We used a machine-learned model to estimate what the named method would give for every value below; these are not calculations or measurements. Some random noise has been added.

The dopant segregation energy obtained with surrogate r2SCAN for an interstitial C atom at the HfGe/Si(110) interface (remark: an idealized interface) is -2.3 eV.
If you need the relaxed work of separation for Sn(100) on PdCoO₂(01-12) with B at 0.33 monolayer coverage between them (remark: not checked against measurements), surrogate r2SCAN gives 1.0 J/m2.
Density functional theory with surrogate HSE06 puts the Eb (> 0 is attractive) for neutral pair from neutral constituents for gold replacing zirconium paired with interstitial lithium (Au_{Zr}–Li_{i}) in monoclinic zirconium(IV) oxide at 4.0 eV.
Note that the surrogate r2SCAN interfacial dopant segregation energy for Se substituting for Ge placed at the Ga (α-gallium)-on-Ge(001) interface (remark: an idealized interface) is -2.7 eV.
The surrogate r2SCAN data give the segregation energy (negative when the best interface site is more stable than a site inside the semiconductor) for interstitial Cr in the interfacial region of Y₃Si₅ (AlB2 type with ordered vacancies)/Ge(001) (remark: an idealized interface) as -3.1 eV.
This section concerns a complex of an Ag interstitial defect and a Te-for-O substitution in A-La$_{2}$O$_{3}$, whose E$_{bind}$ for neutral defects (energy cost of separating the pair) in surrogate HSE06 is 0.02 eV.
Entry for a substitutional bismuth atom complexed with ruthenium at an interstitial site in germanium: surrogate HSE06 complex binding energy (neutral pair from neutral constituents, positive = bound) = 0.14 eV.
Going by surrogate HSE06, the association energy for neutral pair from neutral constituents (isolated defects minus complex) for a substitutional Se impurity at the O site paired with an interstitial vanadium atom in A-lanthanum oxide should be 0.6 eV.
When the (As<sub>Si</sub> + Hf<sub>Si</sub>) complex in silicon is treated with surrogate HSE06, the binding energy (positive if they attract) (between neutral defects) is 0.7 eV.
Modelling one Ga atom in place of a host Si atom in the interfacial region of Nb₂Se/Si(001) (remark: an idealized interface) with surrogate r2SCAN, one finds that the interface segregation energy is -1.3 eV.
Evaluating the total binding energy (energy released on assembling the neutral cluster from isolated neutral defects) for a single AsS2V defect in diamond cubic Si (Fd-3m) with surrogate HSE06 gives 7.2 eV.
Next is a pair made of a gold atom occupying an indium lattice site and a tellurium atom occupying an arsenic lattice site in CuAu-type As2GaIn (ordered arrangement of the alloy atoms), where surrogate HSE06 puts the binding energy for neutral pair from neutral constituents (energy cost of separating the pair) at 1.34 eV.
